Output of a DFT surrogate for possibly hypothetical materials (not simulated directly)

a-Si0.88Y0.12O1.94 was studied in ML-HSE (remark: a learned potential made the glass), where its estimated E_gap (incl. tail states) equals 6.11 eV.

a bilayer of VCl2 was studied in ML-r2SCAN+rVV10 (remark: this method failed a lab check), where its separation work equals 0.203 J/m2.

a-Ge0.8Ta0.2O2.1 was studied in ML-r2SCAN+rVV10 (remark: a learned potential made the glass), where its mass per unit volume equals 4.54 g/cm^3.

Within ML-r2SCAN+rVV10, Bi5PS4 (Immm, no. 71) is found to have a bulk elastic modulus of 61 GPa.

bismuth diselenide (BiSe2) (C2, no. 5) was studied in ML-r2SCANh, where its electronic part of the relative permittivity (ε_el) equals 13.5.

a-Al0.47Si0.28B0.19Zr0.06O1.67 was studied in ML-r2SCAN+rVV10 (remark: a learned potential made the glass), where its E-modulus equals 89 GPa.

Ge and Co on each other's sites in CoGe7 (P-3m1) (charge: 0) was studied in ML-r²SCAN, where its E_f (close antisite pair) equals 2.24 eV.

a-Ti0.44Ta0.35Pb0.21O1.965 was studied in ML-r2SCAN+rVV10 (remark: a learned potential made the glass), where its E-modulus equals 78 GPa.

Ba3Hf2AsNbO12 (Cmme, no. 67) was studied in ML-HSE, where its estimated band gap equals 3.75 eV.

Within ML-r2SCAN+rVV10, monolayer SnSe2 on HfSiS is found to have an unrelaxed work of separation W_sep of 0.26 J/m2.

Within ML-r2SCAN on a learned potential's paths, Ga vacancy (Va_Ga) diffusion in GaMg2PN4 (Pc, no. 7) (ion charge: 1, path: the easiest) is found to have a migration barrier of 1.63 eV.

Within ML-r2SCAN+rVV10, Nd4MnTe3 (Pm-3m) (remark: 4f levels left out) is found to have an estimated band gap of 0.00 eV.

Within ML-HSE, a-Sb0.14Se0.86 (remark: a learned potential made the glass) is found to have an estimated bandgap energy with band tails omitted of 1.72 eV.

Within ML-r²SCAN, amorphous Fe0.59Zn0.06P0.35 alloy (remark: a learned potential made the glass) is found to have a mass per unit volume of 6.55 g/cm^3.

β-Ga2O3/β-In1.5Ga0.5O3, strained to β-Al0.75Ga1.25O3 (010) was studied in an ML model of a dielectric-dependent hybrid+SOC (remark: this method failed a lab check), where its valence-band offset (β-Ga2O3 minus β-In1.5Ga0.5O3) equals -0.35 eV.

V2TaAg2S6 (P-1, no. 2) was studied in ML-r2SCAN+rVV10, where its electron effective mass equals 3.0 mₑ.

The (101) surface of GaAlAs2 (P41212) (from the bulk band edges) was studied in ML-HSE, where its ionization energy equals 5.51 eV.

Sr on the Mg site in ZrMg3SrAs4 (I4_1/a, no. 88) was studied in ML-r2SCAN with HSE06 band edges (remark: further charges may be stable), where its (+1/0) charge transition level above the VBM equals 0.03 eV.

Pd3IrHf2 (Cm, no. 8) was studied in ML-r²SCAN, where its estimated band gap equals 0.00 eV.

Within ML-r2SCAN+U, calcium fluoroberyllate (CaBeF4) (I4_1/amd, no. 141) is found to have a shear modulus of 35.5 GPa.

the (001) Au5Pd5Ga2 surface (C2/m, no. 12) was studied in ML-r2SCAN+rVV10, where its E_surf equals 1.46 J/m2.

Within ML-r²SCAN, the (211) Ca2C surface (Fm-3m, no. 225) (from the bulk band edges) is found to have an ionization energy of 2.71 eV.

rhenium(0001) on a tungsten trioxide (001) substrate was studied in ML-r2SCAN+rVV10 with HSE06 band edges, where its Schottky barrier to the conduction band equals 0.21 eV.

Within ML-r2SCAN+rVV10, Pb2In2S5 (C2/m) (temperature: 300) is found to have a Tr(κ_L)/3 of the isotopically pure material at 300 K (BTE, r2SCAN functional) of 1.05 W/m-K.